Au2InSn [P63/mmc] | ML-r2SCAN | R at λ = 650 nm 75.7 %
Ag2Ir2Ni3W2Zn3 [P3m1] | ML-r2SCAN | electronic density of states at the Fermi level N(E_F) 0.413 per eV per atom